tetragonal NRuSr2Te [P4/mmm, No. 123]; ML-DFT-r2SCAN; ω_p 4.27 eV
orthorhombic Au2InMg2 [Immm, No. 71]; ML-DFT-r2SCAN; ω_p 6.99 eV